{"formula": "RbPdAs", "sg": "I4/mmm", "xc": "ML-r²SCAN", "Young's modulus [GPa]": 34}